Surrogate-model predictions

Calculations on a film of TiSe(10-10) on K2O(110) with estimated r2SCAN+rVV10 (remark: this method failed a lab check: work of separation) yield a work of separation W_sep of 0.42 J/m2. With estimated r2SCAN+rVV10, we obtain for a film of YCu5(10-10) on PrHg(100) a work of separation W_sep of 2.44 J/m2. With estimated r2SCAN+rVV10, we obtain for a film of NbSi2(10-10) on HgCdTe2(100) [zincblende (110)] (remark: this method failed a lab check: work of separation) a work of separation W_sep of 1.58 J/m2. With estimated r2SCAN+rVV10, we obtain for a film of Y4C5(010) on Na2Te(110) (remark: this method failed a lab check: work of separation) a work of separation W_sep of 0.81 J/m2. With estimated r2SCAN+rVV10, we obtain for Pm-3m ScRh3(110) on C2/m Al2O3(100) (remark: this method failed a lab check: work of separation) a work of separation W_sep of 1.22 J/m2. Calculations on P63/mmc Cd(10-11) on P63/mmc BaAgP(10-10) with estimated r2SCAN+rVV10 (remark: this method failed a lab check: work of separation) yield a work of separation W_sep of 1.17 J/m2. With estimated r2SCAN+rVV10, we obtain for a film of BeS(110) on cubic GeTe(110) a work of separation W_sep of 0.32 J/m2. With estimated r2SCAN+rVV10, we obtain for rutile-structured MgF2(110) with a Ce(111) overlayer (remark: this method failed a lab check: a work of adhesion's change between two substrates) a work of separation W_sep of 0.88 J/m2. Calculations on a film of TaO2(100) on TlBr(110) with estimated r2SCAN+rVV10 (remark: this method failed a lab check: work of separation) yield a work of separation W_sep of 0.44 J/m2. Calculations on a film of Ir3Si(101) on BeSiN2(010) with estimated r2SCAN+rVV10 (remark: this method failed a lab check: work of separation) yield a work of separation W_sep of 2.79 J/m2. Calculations on Pa-3 PdAs2(110) on P4mm BaTiO3(210) with estimated r2SCAN+rVV10 (remark: this method failed a lab check: work of separation) yield a work of separation W_sep of 0.9 J/m2. With estimated r2SCAN+rVV10, we obtain for Pbcn FeAl3Si2(100) on Im-3m Mo(100) a work of separation W_sep of 4.64 J/m2.